Estimates for ideal, clean interfaces

Calculations on TaB₂(10-11) deposited on Pm(0001) with estimated r²SCAN+rVV10 yield an ideal work of separation (W_sep) of 2.96 J m⁻².

Calculations on TiAl₃(101) deposited on TiAl(101) with estimated r²SCAN+rVV10 yield an ideal work of separation (W_sep) of 3.24 J m⁻².

With estimated r²SCAN+rVV10, we obtain for Pm-3n W(110) on Pnma MoGe2(001) an ideal work of separation (W_sep) of 4.59 J m⁻².

With estimated r²SCAN+rVV10, we obtain for Co₂MnAl(100) deposited on Sr₂TiO₄(001) (remark: this method failed a lab check: work of separation) an ideal work of separation (W_sep) of 1.72 J m⁻².

Calculations on K(110) on Li-ended LiAlO2(101) (γ-LiAlO2 structure) with estimated r²SCAN+rVV10 (remark: this method failed a lab check: a work of adhesion's change between two substrates) yield a separation work of 0.38 J m⁻².

With estimated r²SCAN+rVV10, we obtain for Al₂TiO₅(010) deposited on BeS(110) an ideal work of separation (W_sep) of 0.74 J m⁻².

Calculations on C2/m TaSb2(10-1) on Fm-3m HfO2(111) with estimated r²SCAN+rVV10 (remark: this method failed a lab check: work of separation) yield an ideal work of separation (W_sep) of 0.34 J m⁻².

Calculations on R-3m LiCoO2(10-14) on C2/m Al2O3(100) with estimated r²SCAN+rVV10 yield an ideal work of separation (W_sep) of 2.54 J m⁻².

With estimated r²SCAN+rVV10, we obtain for Fm-3m ScSb(100) on P-3m1 CaCd2P2(10-11) (remark: this method failed a lab check: work of separation) an ideal work of separation (W_sep) of 0.85 J m⁻².

Calculations on Se(10-10) deposited on InF₃(01-12) with estimated r²SCAN+rVV10 yield an ideal work of separation (W_sep) of 0.41 J m⁻².

With estimated r²SCAN+rVV10, we obtain for TiC(100) deposited on Ni(111) an ideal work of separation (W_sep) of 3.47 J m⁻².

With estimated r²SCAN+rVV10, we obtain for HfN(100) deposited on MgSb₂O₆(100) (remark: this method failed a lab check: work of separation) an ideal work of separation (W_sep) of 3.53 J m⁻².

With estimated r²SCAN+rVV10, we obtain for Fm-3m Pd(110) on Im-3m Ta(100) an ideal work of separation (W_sep) of 5.23 J m⁻².

Calculations on Ta₂C(0001) deposited on TaC(100) with estimated r²SCAN+rVV10 yield an ideal work of separation (W_sep) of 4.03 J m⁻².

With estimated r²SCAN+rVV10, we obtain for TlBiS₂(0001) deposited on Mg₂Sn(111) an ideal work of separation (W_sep) of 0.34 J m⁻².

Calculations on NbGa₃(101) deposited on Mg₂Sn(110) with estimated r²SCAN+rVV10 (remark: this method failed a lab check: work of separation) yield an ideal work of separation (W_sep) of 1.81 J m⁻².